Machine-learning estimates, not calculations

TiAl(001) on a LiBr(100) substrate by ML-predicted r²SCAN+rVV10 (remark: this method failed a lab check: work of separation) → work of separation 0.7 J m⁻²
P21/c Ba3As14(011) on Fm-3m CaO(100) by ML-predicted r²SCAN+rVV10 → work of separation 0.2 J m⁻²